# Learned estimates of DFT results for real and hypothetical materials (not simulated directly)

Calculations on V_O in Pb4CaO9 (C2) (defect formation energy minimized over growth conditions) with ML-r2SCAN with HSE06 band edges (remark: further charges may be stable) yield an E_form (E_F at midgap) of -0.69 eV. With ML-r2SCAN with HSE06 band edges, we obtain for Cl on O's site in CaCo2O4 (Pnma) (in the growth that favours it most) (remark: further charges may be stable) an E_form (E_F at midgap) of 3.17 eV.